Surrogate-model predictions for known or invented materials (not simulated directly):

Hf(10-10)/1L-GeSe junction / ML-r²SCAN+rVV10 with HSE06 band edges (remark: this method failed a lab check) / electron barrier: 1.05 eV
triclinic Al10Cu6Se2S11 (P-1), neutral vacant S site, S-rich / ML-r²SCAN / formation energy: 3.43 eV
monoclinic Bi2CuMnO6 (P21/c) / ML-r²SCAN+U, averaged at 300 K / mean hole mass: 1.64 mₑ
interface between LaNi5 and Si(001) / ML-r²SCAN / interface energy: -1.03 J/m²